ScSr₂SbTe₅ [No. 36] by ML-r²SCAN+rVV10 → predicted direct-gap volume deformation potential a_V 1.2 eV
Zr2NbRu [Imm2] by ML-r2SCAN → ρλ product along the least favorable axis 17 ×10⁻¹⁶ Ω m²
Ni₂Ga₆Gd₂Ge₄O₂₁ [No. 7] by ML-r²SCAN+U → stiffness coefficient c12 124 GPa
In0.75Al0.25As/In0.0625Ga0.9375As0.3125Sb0.6875 on GaSb(110) by ML-HSE06 + spin-orbit coupling → predicted E_g(In₀.₀₆₂₅Ga₀.₉₃₇₅As₀.₃₁₂₅Sb₀.₆₈₇₅) 0.29 eV
NiSb₂O₆ [No. 150] by ML-r²SCAN+U shifted to the HSE06 gap → predicted absorption threshold measured from the band-gap energy 0.71 eV
Ca2TiO4 [P-1] by ML-r²SCAN shifted to the HSE06 gap → index of refraction at 589 nm 1.9
Ag₃La₄ [No. 166] by ML-r2SCAN → absorptive part of the interband relative permittivity at 1.25 eV 26
Rh₂Mo₅Ta₄ [No. 12] by ML-r2SCAN → total DOS at the Fermi energy 0.51 per eV per atom